Task: estimate the ML-r²SCAN+U result for Te2V3Cl9 (space group P21).
Answer: volume dependence of the magnetic moment, ∂ln m/∂ln V 0.08